- GaN(0001)/Hf5Si3 interface: ML-r2SCAN interface energy 0.3 J/m²
- Mo on AlGaN2(10-10): ML-r2SCAN interface energy 2.1 J/m²
- Ge(110)/Pt2Sn3 interface: ML-r2SCAN interface energy 0.7 J/m²
- Si(100)/La2Ni3 interface, with Sc segregated at the interface: ML-r2SCAN interface energy -1.2 J/m²
- GaP(110)/ScAs interface: ML-r2SCAN interface energy 0.6 J/m²
- Si(100)/ErPt3 interface, with Ge segregated at the interface: ML-r2SCAN interface energy -0.1 J/m²
- InP(100)/ScGe interface: ML-r2SCAN interface energy -0.3 J/m²
- 6H-SiC(000-1)/PdSb2 interface: ML-r2SCAN interface energy 1.7 J/m²
- CdS(000-1)/PdPb2 interface: ML-r2SCAN interface energy 0.4 J/m²
- InGaAs2(001)/Hf5Si3 interface: ML-r2SCAN interface energy 0.2 J/m²
- 3C-SiC(100)/Y3Si5 interface: ML-r2SCAN interface energy 1.9 J/m²
- AlSb(110)/Ho interface: ML-r2SCAN interface energy -1.7 J/m²
- β-Ga2O3(001)/Na interface: ML-r2SCAN interface energy -1.8 J/m²
- BeTe(001)/La2Ni3 interface: ML-r2SCAN interface energy -1.2 J/m²
- InP(110)/NiAl interface: ML-r2SCAN interface energy 1.2 J/m²
- SiGe(100)/Y5Ge3 interface: ML-r2SCAN interface energy 0.2 J/m²
- ZnSe(110)/Be interface: ML-r2SCAN interface energy 1.7 J/m²
- α-Ga2O3(0001)/Nb3Ga interface: ML-r2SCAN interface energy 0.1 J/m²
- CdTe(110)/Ta5Si3 interface: ML-r2SCAN interface energy 1.5 J/m²
- BP(001)/Y3Ge5 interface: ML-r2SCAN interface energy 0.5 J/m²
- AlN(10-10)/HfNi2Si2 interface: ML-r2SCAN interface energy 2.2 J/m²
- Ge(100)/TiPdGe interface: ML-r2SCAN interface energy 1.0 J/m²
- 4H-SiC(000-1)/WSi2 interface: ML-r2SCAN interface energy 2.5 J/m²
- Si(100)/MoNi3 interface: ML-r2SCAN interface energy -0.3 J/m²